CuZn(110) on SrF2(111) (fluorite structure) by ML-r2SCAN+rVV10 -> spacing 2.45 Å
tetragonal Ta3Gd3B2Br2O14 (space group P4/mmm) by ML-DFT-r2SCAN -> highest longitudinal phonon frequency at gamma 1365 cm-1